Surrogate-model predictions for possibly hypothetical materials (not simulated directly):

## AgMgGaTe3 (space group I-42d), (321) surface
ML-r²SCAN results
ionization energy: 5.51 eV

## ZrO2 (space group Pca21), N on O's site
ML-HSE06 results
remark: further charges may be stable
transition level above valence band (+1/0): 1.91 eV

## AlZn13Mo7N16 (space group P-3m1)
ML-GGA-PBEsol results
shear modulus: 94 GPa

## a-Si₀.₇B₀.₁₇Al₀.₁Mg₀.₀₃Ox
ML-r²SCAN+rVV10 results
remark: a learned potential made the glass
density: 2.20 g/cm³

## VMo₂S₄(001) (space group C2/c)
ML-r²SCAN results
surface energy: 0.89 J/m2

## a-Si-Hf-Zr-O-N (cation ratio Si:Hf:Zr = 40:35:25, N/(N+O) = 0.28)
ML-r²SCAN with HSE06's shift results
remark: a learned potential made the glass; this method failed a lab check
estimated Tauc gap: 3.94 eV

## Ba6Al2O (space group P21/c), (011) surface
ML-r²SCAN results
surface energy: 0.40 J/m2

## Ti (space group P6₃/mmc), dilute Sb solute
ML-r²SCAN results
heat of solution from its element: -1.33 eV

## amorphous Ti₀.₆Sr₀.₄O₁.₆/4H-SiC gate stack
ML-r²SCAN with hybrid band edges results
remark: a learned potential made the glass; this method failed a lab check
electron barrier: -0.09 eV

## NaAgSe (space group P4/nmm)
ML-r²SCAN+rVV10 results
bulk modulus: 42.6 GPa

## LiCl(100)/ScAlCO(011̄2) heterostructure
ML-r²SCAN+rVV10 with HSE06 band edges results
valence offset (film less substrate): -4.47 eV

## Ag2ZnSiSeS3 (space group P1), temperature: 300
ML-r²SCAN+rVV10 results
mean lattice thermal conductivity with one isotope of each element at 300 K by the Boltzmann equation in r2SCAN: 0.61 W/(m K)

## Li₄HfTe₄ (space group Pnma)
ML-r²SCAN+rVV10 results
energy of formation: -1.03 eV/atom

## a-Sn–Sb–Se (10 at.% Sn, 29 at.% Sb and 61 at.% Se)
ML-r²SCAN+rVV10 results
remark: a learned potential made the glass
density: 5.25 g/cm³

## amorphous Ti60Zr24Bi12Ba4 oxide
ML-r²SCAN+rVV10 results
remark: a learned potential made the glass
density: 5.11 g/cm³

## CaAl₂ThO₆(001) (space group Pmc2₁), from the bulk band edges
ML-r²SCAN results
ionization energy: 6.38 eV

## Mg₃Te₂O(001) (space group Immm)
ML-r²SCAN+rVV10 results
ionization energy: 5.14 eV

## RbCeSnSe₄ (space group P4/nbm), at a temperature of 300 K
ML-r²SCAN+rVV10 results
isotopically pure lattice thermal conductivity: 0.95 W/(m K)

## BeSe (space group F-43m), (100) surface, from the bulk band edges
ML-HSE06 results
ionization energy: 6.12 eV

## HfRu(110)/GaPO₄(101̄0) junction, fit 3
ML-r²SCAN+rVV10 results
remark: this method failed a lab check
work of separation: 1.76 J/m²

## amorphous Ti57Nb23Hf20 oxynitride with 11% N
ML-r²SCAN with HSE06's shift results
remark: a learned potential made the glass; this method failed a lab check
estimated Tauc gap: 3.63 eV

## C₁₆H₆O₈Pb₂ (space group C2/m), F-for-O substitution (F_{O})
ML-r²SCAN+rVV10 with HSE06 band edges results
remark: further charges may be stable
transition level above valence band (+1/0): 2.33 eV

## a-Hf₀.₅₈Al₀.₂₂Si₀.₂Ox
ML-r²SCAN+rVV10 results
remark: a learned potential made the glass
density: 6.86 g/cm³

## W₂B/SiGe(100) Schottky contact
ML-r²SCAN with HSE06 band edges results
remark: this method failed a lab check
electron barrier: 0.65 eV

## Zr₃Al₃C₅(0001)/trigonal La₂O₃(0001) interface
ML-r²SCAN+rVV10 with HSE06 band edges results
remark: this method failed a lab check
electron barrier: 1.20 eV

## SrHfSi₃O₉ (space group P6̄c2), I-for-O substitution (I_{O}), in the growth regime where the defect forms most readily
ML-r²SCAN with HSE06 band edges results
remark: further charges may be stable
formation energy with Fermi level in mid gap: 2.29 eV

## La₂O₃ (space group R3̄c), O vacancy hopping, ion charge: 2, path: the easiest
ML-HSE06 on a learned potential's paths results
migration barrier: 0.65 eV

## Co–Nb–B metallic glass (73 at.% Co, 6 at.% Nb and 21 at.% B)
ML-r²SCAN results
remark: a learned potential made the glass; the modulus is about 15% above a fully relaxed glass's
Young's modulus: 184 GPa

## Ac2S3 (space group Pnma), (001) surface
an ML model of the study of adsorption in HSE06+D4 (starting from r²SCAN+rVV10's structures) results
adsorption energy of S by HSE06+D4: -0.11 eV

## Ba₅Ag₂As₂S (space group C2/m)
ML-r²SCAN+rVV10 results
shear modulus: 15.7 GPa

## Co(0001) on SrF₂(111) (fluorite structure)
ML-r²SCAN+rVV10 with HSE06 band edges results
electron barrier: 3.45 eV

## Zr3CoCu2 (space group Cmmm)
ML-r²SCAN results
shear modulus: 42.0 GPa